{"compound": "TiNb2O4", "space_group": "P-1, triclinic", "method": "ML-HSE06", "estimated E_gap [eV]": 0.07}
{"compound": "TlAg2RhF8", "space_group": "P2/m, monoclinic", "method": "ML-r2SCAN", "CBM effective mass [m_0]": 1.00}